Estimated by a model fitted to DFT

Crystal	Space group	System	Functional	Remark	Result
rock-salt MgO	-	one Li atom in place of a host Mg atom paired with the Cu_i defect at nearest-neighbour distance	surrogate HSE06	-	binding energy of the pair in charge state -2 -0.02 eV
monoclinic HfO2	P21/c	N_O-Sn_Hf complex	surrogate HSE06	shallow levels aren't counted	thermodynamic charge transition level (+3/+2) from the valence band 1.4 eV
β-Ga2O3	-	complex of substitutional Mg on the Ga sublattice and W at a Ga site	estimated HSE06	-	reaction energy gain for Mg_Ga(-1) + W_Ga(+2) → Mg_Ga–W_Ga(+1) 0.87 eV
cubic diamond (carbon)	-	complex of a vanadium substitutional and a Hf substitutional	ML-HSE06	-	binding energy (positive if they attract) (Hf_C(0) + vanadium_C(-1) → Hf_C–vanadium_C(-1)) 0.49 eV